Machine-learning estimates, not calculations

Formula  Space group  System  Functional  Eb for neutral defects (energy released on pairing) [eV]
HfO2  Pca21  Be-vacancy pair (Be(Hf)–V(O))  estimated HSE06 hybrid DFT  7.03